Ba2BiO4 (Pnma) by ML-r²SCAN+U shifted to the HSE06 gap → c-axis refractive index at 589 nm 2.23
Sc2Pd5Au5 (C2/m) by ML-r2SCAN → elastic stiffness constant C44 68.0 GPa